Compound; Space group; Functional; Universal anisotropy index (5G_V/GR + KV/KR − 6)
orthorhombic SrNiZrGe2; Imm2; ML-DFT (r2SCAN); 0.34
monoclinic Ba5LaSe6; C2/m; ML-r2SCAN+rVV10; 1.57
trigonal SrMn2Al4V6Ni9; P3; ML-DFT (r2SCAN); 0.53
Sr6Mn3NbO14; Amm2; ML-r2SCAN+U; 0.096
La3Ru2Cu4; C2/m; ML-DFT (r2SCAN); 1.28
rhombohedral V3Si3NiAg2; R-3m; ML-DFT (r2SCAN); 0.79
tetragonal SrZrNbN3; I4; ML-DFT (r2SCAN); 0.94
triclinic CrHfSbO6; P-1; ML-r2SCAN+U; 0.87
rhombohedral Ca2InIrO6; R3; ML-DFT (r2SCAN); 0.33
orthorhombic Cs2F2; Pbam; ML-r2SCAN+rVV10; 0.59
Ca5NbC4; Cm; ML-DFT (r2SCAN); 4.3
tetragonal Sr2MgIn8; P4/mmm; ML-DFT (r2SCAN); 0.185
tetragonal Sc8In3Ga3O2; P-4m2; ML-DFT (r2SCAN); 0.57
orthorhombic BiSbO3; Pnma; ML-r2SCAN+rVV10; 1.77
orthorhombic Al2Si2IrRu; Amm2; ML-DFT (r2SCAN); 0.30
tetragonal Co2ScIn3; P4/mmm; ML-DFT (r2SCAN); 0.57